| Compound | Symmetry | Theory | Volume-normalized absorption cross section of a small nanosphere in water (400–700 nm) [μm²/μm³] |
|---|---|---|---|
| monoclinic Be₂GaGeAs | P2₁/m | ML-r²SCAN+rVV10 | 7.4 |